Output of a DFT surrogate for real and hypothetical materials.

Calculations on Ti2HfO6 [P21/c] with ML-r²SCAN yield a predicted direct gap Eg^dir of 3.2 eV. Calculations on CoV3Zr2 [R-3m] with ML-r²SCAN yield a lowest plasmon energy of 11 eV. Calculations on ZnCaSrO3 [Imm2] with ML-r²SCAN yield a cohesive energy (E_coh) of 4.8 eV/atom. Calculations on La2Cu3ZnGe4 [P-4m2] with ML-r²SCAN yield a R at λ = 650 nm of 51 %.